formula  space group  case  theory  remark  result
β-Ga2O3/β-Ga1.75Al0.25O3 heterostructure, coherently strained to (001)-oriented β-In0.25Ga1.75O3  -  -  an ML model of a dielectric-dependent hybrid + spin-orbit coupling  this method failed a lab check  electron barrier from the first layer into the second 0.17 eV
R-3m PtCoO2(0001) on R-3m RbSmSe2(10-14), fit 2  -  -  ML-r2SCAN+rVV10  this method failed a lab check  work of separation 2.09 J/m²
Tb10Si3Sb3  P-62m  -  ML-r2SCAN+rVV10  4f levels left out  estimated band gap 0.00 eV
amorphous Ga–Si–Se–S (8 at.% Ga, 68 at.% Si, 5 at.% Se and 19 at.% S)  -  -  an ML model of a learned potential  -  density 3.36 g/cm³
amorphous Si67Zr13Al13Y7 oxynitride with 38% N  -  -  ML-r2SCAN+rVV10  a learned potential made the glass  Young's modulus 136 GPa
Ta  Im-3m  isolated Nb solute atom  ML-DFT (r2SCAN)  -  heat of solution from its element 0.06 eV
TiAlYBa3O8  Pc  -  ML-DFT (r2SCAN)  -  estimated band gap 4.02 eV
Cr impurity in W at T = 700 K  -  -  ML-DFT (r2SCAN)  -  free energy of segregation to grain boundaries -0.60 eV
CaAl2O4  P4122  -  ML-DFT (r2SCAN)  -  electronic permittivity by r2SCAN 3.14
Mo2TaPa(110) surface  Fm-3m  -  ML-DFT (r2SCAN)  -  work function 3.99 eV
CuNaKP(10-1) surface  P21/m  -  ML-r2SCAN+D4  -  surface energy 0.38 J/m²
V3Mo on a-Al2O3  -  -  ML-DFT (r2SCAN)  a learned potential made the glass; this method failed a lab check  effective work function 3.89 eV
amorphous Ta-Si-O-N (cation ratio Ta:Si = 68:32, N/(N+O) = 0.12)  -  -  ML-DFT (r2SCAN)  a learned potential made the glass  formation energy -2.66 eV/atom
amorphous Ge44Ga30Si26 oxide  -  -  ML-DFT (r2SCAN)  a learned potential made the glass  static dielectric constant 6.44
C5H4ClNO2  P21/c  T/K = 300  ML-DFT (r2SCAN)  -  isotopically pure lattice thermal conductivity 1.65 W/(m K)
Al7AuLa2  P-4m2  -  ML-DFT (r2SCAN)  -  shear modulus 41.6 GPa
Ga3In2ScO9  P63cm  Ga_i migration, ion charge: 2, path: the easiest  ML-HSE06 on a learned potential's paths  -  migration barrier 1.11 eV
amorphous Te–S (85 at.% Te and 15 at.% S)  -  -  ML-r2SCAN+D3  a learned potential made the glass  estimated gap without tail states 0.86 eV
Na3SbO  P1  interstitial H  an ML model of the study of a defect (r2SCAN, against HSE06's band edges)  further charges may be stable  defect's formation energy in mid-gap, under the growth that favours it 1.04 eV
PtNi8Co6(0001) surface  R-3  -  ML-DFT (r2SCAN)  -  surface energy 1.99 J/m²
Hf2Tb2Ca2Sb2SeO13  P-3m1  -  ML-hybrid DFT (HSE06)  -  static permittivity 23.9
cubic GaN(110)/Sr2In2O5(100) interface  -  -  ML-r2SCAN+rVV10  this method failed a lab check  work of separation 2.16 J/m²
Nb3Ge(111)/Sr(0001) interface  -  -  ML-r2SCAN+rVV10  this method failed a lab check  work of separation 1.89 J/m²
Ga0.625In0.375As/Al0.5625Ga0.4375As0.4375Sb0.5625 heterostructure, coherently strained to (001)-oriented In0.375Al0.625As  -  -  ML-HSE06 + spin-orbit coupling  this method failed a lab check  hole barrier from the first layer into the second -0.27 eV
Bi2Ca3Cs3N9O21  R3  -  ML-DFT (r2SCAN)  -  shear modulus 12.7 GPa
Al2Y3Ge4(10-1) surface  C2/m  -  ML-DFT (r2SCAN)  -  surface energy 0.82 J/m²
CuAg2AsO4  P1  Cu-on-Ag antisite, defect formation energy minimized over growth conditions  ML-r2SCAN with HSE06 band edges  further charges may be stable  formation energy with Fermi level in mid gap 0.31 eV
SiB5C  C2/m  -  ML-DFT (r2SCAN)  -  hole mass 0.66 m_e
Ni2Nb(011) surface  Immm  -  ML-DFT (r2SCAN)  -  work function 4.79 eV
BaNiF5  P63  -  ML-DFT (r2SCAN)  -  hole mass 5.5 m_e
Pt2Ca3Zr(100) surface  P4mm  -  ML-DFT (r2SCAN)  -  work function 2.85 eV
PuRbO4  P21/c  -  ML-r2SCAN+U, with HSE06's ε∞  -  static permittivity 9.4